Surrogate-model predictions

compound	functional	remark	result
tetragonal Hf3Si2(110)/orthorhombic CuSe2(010) stack	estimated r2SCAN+rVV10	-	interface separation energy 4.56 J/m2
Fd-3m YNi2(111) on I4/mcm CuAl2(110)	estimated r2SCAN+rVV10	-	interface separation energy 3.53 J/m2
cubic Cr(100)/cubic LaH2(111) stack	estimated r2SCAN+rVV10	-	interface separation energy 1.37 J/m2
hexagonal Mg(0001)/SiC(110) (F-43m) stack	estimated r2SCAN+rVV10	this method failed a lab check: work of separation	interface separation energy 2.37 J/m2
tetragonal Ti2N(210)/orthorhombic PtGe2(110) stack	estimated r2SCAN+rVV10	-	interface separation energy 2.96 J/m2
cubic ScSb(100)/orthorhombic Cu2GeTe3(121) stack	estimated r2SCAN+rVV10	-	interface separation energy 0.66 J/m2
cubic Co2MnSi(110)/rhombohedral NaInSe2(10-14) stack	estimated r2SCAN+rVV10	this method failed a lab check: work of separation	interface separation energy 1.21 J/m2
trigonal Ti6O(0001)/hexagonal Co(10-11) stack	estimated r2SCAN+rVV10	-	interface separation energy 5.21 J/m2
tetragonal Ni3P(100)/cubic CsBr(110) stack	estimated r2SCAN+rVV10	this method failed a lab check: work of separation	interface separation energy 0.56 J/m2
P42/mnm IrO2(101) on Pnma Ca2Sn(100)	estimated r2SCAN+rVV10	this method failed a lab check: work of separation	interface separation energy 2.36 J/m2
cubic Ta(100)/cubic KZnF3(100) stack	estimated r2SCAN+rVV10	this method failed a lab check: work of separation	interface separation energy 2.07 J/m2
tetragonal FePt(001)/hexagonal MoS2(0001) stack	estimated r2SCAN+rVV10	this method failed a lab check: work of separation	interface separation energy 1.79 J/m2
monoclinic Pt3Si(110)/cubic Cr(100) stack	estimated r2SCAN+rVV10	-	interface separation energy 4.14 J/m2
orthorhombic Ni2Si(100)/monoclinic ZnWO4(110) stack	estimated r2SCAN+rVV10	this method failed a lab check: work of separation	interface separation energy 1.63 J/m2
Fe(110) on MgB2(10−11) (aluminium diboride structure)	estimated r2SCAN+rVV10	this method has passed no lab check, and failed one on pairs that react	work of interfacial separation per unit area 4.01 J/m2
Fm-3m TaC(100) on P63/mmc Nb2GaC(0001)	estimated r2SCAN+rVV10	-	interface separation energy 3.96 J/m2